Estimated by a model fitted to DFT

Task: estimate the estimated r2SCAN result for Sb on interstitial sites in charge state +1 in wurtzite BeO.
Answer: migration energy 1.41 eV

Q: What does ML-predicted HSE06 give for a complex of yttrium replacing a gallium atom and interstitial nitrogen in wurtzite GaN?
A: The binding energy associated with Y_Ga(0) + N_i(-1) → Y_Ga–N_i(-1) is 0.52 eV.

Q: What does ML-HSE06 give for C substituting for Ca paired with Li on the Ca site in cubic CaF2 (remark: shallow levels aren't counted)?
A: The +3/+2 thermodynamic level (from VBM) is 0.43 eV.

Task: estimate the ML-HSE06 result for substitutional phosphorus on the oxygen sublattice paired with a Sr_La substitution in rhombohedral LaAlO3 (remark: shallow levels aren't counted).
Answer: +2/0 charge-state transition energy above the VBM 2.12 eV

Task: estimate the ML-estimated HSE06 result for Na in place of one Sn atom next to Si substituting for O in litharge-type SnO.
Answer: energy released by the reaction Na_Sn(-1) + Si_O(+4) → Na_Sn–Si_O(+3) 1.83 eV

Task: estimate the estimated HSE06 result for a gallium atom occupying a phosphorus site next to nitrogen at a phosphorus site in zinc-blende InP [F-43m] (remark: shallow levels aren't counted).
Answer: ε(+2/+1) measured down from the conduction band edge 1.26 eV

Task: estimate the surrogate HSE06 result for one Cr atom in an interstitial position as a nearest neighbour of one Ta atom in place of a host Zn atom in ZnTe [F-43m] (remark: shallow levels aren't counted).
Answer: +1/0 ionization level above the VBM 1.61 eV

Task: estimate the ML-estimated HSE06 result for the Sr_Ga-Cl_i pair in cubic GaP.
Answer: complex binding energy, Sr_Ga(-1) + Cl_i(0) → Sr_Ga–Cl_i(-1) 0.5 eV

Q: What does surrogate r2SCAN give for the +2 state of Be atom at an interstitial site in C [Fd-3m] (diamond-cubic)?
A: The migration barrier is 1.3 eV.

Task: estimate the ML-estimated hybrid DFT (HSE06) result for a pair made of Sb on the Ge site and the vanadium interstitial in zinc-blende Si0.5Ge0.5 [F-43m] (ordered alloy phase).
Answer: binding energy (positive if they attract) (Sb_Ge(+1) + vanadium_i(0) + e⁻ → Sb_Ge–vanadium_i(0)) 0.35 eV

Task: estimate the estimated HSE06 result for the 1NN complex of substitutional Pt on the Si site with one Au atom in place of a host Si atom in silicon.
Answer: stabilization energy of the pair in Au_Si(-1) + Pt_Si(-1) → Au_Si–Pt_Si(-2) 1.39 eV

Task: estimate the estimated HSE06 result for zinc in place of one zirconium atom beside substitutional cadmium on the zirconium sublattice in monoclinic ZrO2.
Answer: binding energy (positive if they attract) (Cd_Zr(+1) + Zn_Zr(+1) → Cd_Zr–Zn_Zr(+2)) 0.56 eV

Q: What does estimated HSE06 give for interstitial Be paired with a Cl interstitial in tetragonal SrTiO3 (remark: shallow levels aren't counted)?
A: The +3/+2 transition level relative to the CBM (downward) is 1.74 eV.

Task: estimate the surrogate HSE06 result for Mg occupying one Mo site directly beside Ca substituting for Mo in molybdenite (MoS2) [P63/mmc] (remark: shallow levels aren't counted).
Answer: ε(-1/-2) − E_V 0.76 eV

Q: What does estimated HSE06 give for aluminum substituting for germanium next to a F_i interstitial in hexagonal GeO2?
A: The binding energy associated with Al_Ge(-1) + F_i(0) → Al_Ge–F_i(-1) is 0.53 eV.

Task: estimate the surrogate HSE06 result for the interstitial Pd atom in the 0 charge state in Ga2O3 [C2/m] (β-phase).
Answer: migration barrier 0.3 eV

Q: What does surrogate HSE06 give for one Na atom in an interstitial position as a nearest neighbour of an extra K atom between lattice sites in quartz (SiO2) [P3221]?
A: The binding energy in the neutral charge state is 3.65 eV.

Task: estimate the estimated r2SCAN result for vacancy-assisted Lu on W sites (with V_W) in bcc W.
Answer: rate-limiting migration barrier 2.03 eV

Task: estimate the ML-estimated HSE06 result for carbon at a boron site next to a Nb_B substitution in cubic BN (remark: shallow levels aren't counted).
Answer: energy of the +2/+1 transition above the valence band top 2.87 eV

Task: estimate the estimated HSE06 result for Ga on the La sublattice in the first coordination shell of the Y-on-La substitution in A-type La2O3.
Answer: binding energy of the pair in charge state -2 0.12 eV

Task: estimate the ML-predicted HSE06 result for the C_O-Mn_Al complex in theta-Al2O3 [C2/m].
Answer: binding energy associated with C_O(0) + Mn_Al(0) → C_O–Mn_Al(0) 1.11 eV

Q: What does estimated HSE06 give for the 1NN complex of N on the O sublattice with In on the Hf sublattice in Hf0.5Zr0.5O2 in hafnia's polar orthorhombic form, with Hf and Zr in alternate (001) planes?
A: The binding energy of the pair in charge state +1 is 0.77 eV.

Q: What does surrogate HSE06 give for the nearest-neighbour configuration of the Ta_Al substitutional defect and Be occupying one Al site in wurtzite AlN [P63mc] (remark: shallow levels aren't counted)?
A: The 0/-1 level relative to the VBM is 4.91 eV.

Q: What does surrogate HSE06 give for W migration by the interstitial mechanism in Cu2O [Pn-3m] (cuprite, charge +1)?
A: The hopping barrier for long-range diffusion is 0.95 eV.

Q: What does surrogate HSE06 give for the nearest-neighbour pair of Ga occupying one Zn site and one Fe atom in an interstitial position in InGaZnO4 [P2/m] (an ordered alloy) (remark: shallow levels aren't counted)?
A: The ε(+4/+3) − E_V is 0.11 eV.

Q: What does ML-estimated HSE06 give for Nb on Zn's site next to a vacancy of O in B4 ZnO?
A: The fixed-charge binding energy for Nb_Zn(+3) + v_O(0) → Nb_Zn–v_O(+3) is 0 eV.

Task: estimate the estimated HSE06 result for a nearest-neighbor pair of a H_i interstitial and Mo in place of one In atom in bixbyite In2O3 [Ia-3].
Answer: neutral-state association energy -0.28 eV

Q: What does ML-HSE06 give for Ba on Ti's site next to N on O's site in anatase (TiO2) (remark: shallow levels aren't counted)?
A: The transition level for 0/-3 relative to the VBM is 2.55 eV.

Task: estimate the estimated HSE06 result for a complex of La in place of one Ga atom and the Ga vacancy in In0.5Ga0.5As, with In and Ga in alternate (001) planes (the real alloy is mostly random).
Answer: binding energy (positive if they attract) (La_Ga(0) + v_Ga(-2) → La_Ga–v_Ga(-2)) 0.41 eV

Q: What does ML-HSE06 give for N at an O site beside N at an O site in polar orthorhombic HfO2 (remark: shallow levels aren't counted)?
A: The +1/-2 level relative to the VBM is 2.72 eV.

Q: What does ML-predicted HSE06 give for the H_i defect immediately neighbouring Na on the Y sublattice in cubic Y2O3 [Ia-3]?
A: The binding energy with pair and constituents neutral is 5 eV.

Q: What does ML-estimated HSE06 give for the H_i defect in the first coordination shell of Sb occupying one Zn site in zinc-blende ZnSe [F-43m]?
A: The binding energy (positive if they attract) (between neutral defects) is 1.73 eV.